Machine-learning estimates for materials that may not exist (not calculations).

ML-r²SCAN+rVV10 predicts that orthorhombic RuP$_2$(010) deposited on cubic NaCl(100), coincidence cell 2 has an interfacial dipole shift of 0.7 eV.